Estimates, from a fitted model

ML-estimated energy gap [eV]:
V1.98Nb0.02O3, 0.53
LiTa0.04Nb0.96O3, 3.87
HfK2SrSe4 (C2/c), 2.67
Cu3CoNb2Te9, 0.63
InSb0.98As0.02, 0.17
Li0.58Zn0.8Ga0.42Ge1.2N3, 3.20
LiCa2AlS4, 4.14
Cu3Cd2Al3S8, 2.67
IrClO, 1.79
Al0.9Mn0.1N, 5.06
Ba1.0872Ca0.7248H2.618Br, 3.22
Rb0.8Cs1.2PdBr4, 1.83
Sr0.12Ba1.88I2O, 4.22
MnVGe2O8, 2.45
Sn2SbS1.9Se0.1I3, 1.60
GdRhWO6, 2.11
CsTi2ZnInF14, 5.10
Na3.95Rb0.05HgP2, 1.48
Ga1.9Al0.1GePbSe6, 1.98
EuI0.22Br0.78, 1.62
Li2Te0.8S3O0.2, 2.15
Ba3Ag2Sn2Se8, 1.62
Eu2ZnSi2S6O, 2.60
AgInSnTe4, 0.70